These calculated values have been blurred a little, so none is exact.

Property: migration barrier (in all three dimensions); system: Y migration by the vacancy mechanism in BN (F-43m, zinc-blende, on B's site, paired with a vacancy of B, charge -3); approximate HSE value: 4.46 eV.
Approximate HSE puts the segregation energy (from the interior of GaAs) for the N-on-As substitutional defect at the interface of Al0.25Ga0.75As on (001)-oriented GaAs (areal density 1.56 × 10¹⁴ cm⁻²) at -0.30 eV.
For the shift of the electron barrier of substitutional S on Ge site 8 of plane 3, with 2 Ge and 2 Si nearest neighbors, in wide sample 7 of an amorphous Ti0.50(Si,Ge)0.50 contact to Si0.5Ge0.5, approximate r2SCAN (VASP, relaxed) yields about -0.23 eV.
At the approximate HSE level, the segregation energy (from the interior of Al0.25Ga0.75N) for Be substituting for Al or Ga at the Al0.25Ga0.75N/GaN(0001) interface (areal density 2.85 × 10¹⁴ cm⁻²) is about -0.05 eV.
If you need the transition level above valence band (0/-1) for a pair made of a N-on-O substitution and a Si-on-Ge substitution in rutile germania, approximate PBE0 gives about 2.5 eV.
For the metastable transition level above valence band (+2/+1) of a C-on-O substitution in monoclinic hafnia (P21/c, monoclinic), approximate HSE yields 2.8 eV.
In approximate r2SCAN+rVV10, the unrelaxed work of separation associated with 1L-ZrSe3/Au(100) (remark: the sheet didn't stay whole) is 1.11 J/m².
At the approximate r2SCAN (Ansatz, relaxing) level, the segregation energy per defect for the Ru(10-11) GB in a 2× supercell with one S_Ru at the expanded site and another at the compressed site is -0.73 eV.
Note that the approximate HSE transition level above valence band (0/-1) for a pair made of a Ti-on-Hf substitution and a Zr-on-Hf substitution in ferroelectric orthorhombic hafnia is about 3.4 eV.
